| Formula | Space group | Method | Remark | Result |
|---|---|---|---|---|
| TaCoNiZn | F-43m | ML-r2SCAN | - | plasma energy ħω_p 2.44 eV |
| CdSi2O5 | P-1 | ML-r2SCAN | - | hole effective mass 5.3 m_e |
| cubic cobalt monosilicide (100)/tetragonal titanium aluminide (110) interface, coincidence cell 2 | - | ML-r²SCAN+rVV10 | this method failed a lab check | interface separation energy 3.62 J/m² |
| amorphous As78Y22 oxynitride with 18% N | - | an ML model of a learned potential | - | density 4.31 g cm⁻³ |
| SrAuSe2(110) slab | C2/m | an ML model of the study of adsorption in HSE06+D4 (starting from r²SCAN's structures) | - | HSE06+D4 adsorption energy of hydrogen 0.23 eV |
| Hf5Al3C(11-20) slab | P6_3/mcm | ML-r2SCAN | - | γ_surf 2.05 J/m² |
| HfGa2 on Ga2AsSb (001) | - | ML-r2SCAN | - | interface energy 0.85 J/m² |
| BaCd7O8(10-12) slab | P-6m2 | ML-r2SCAN | - | γ_surf 0.77 J/m² |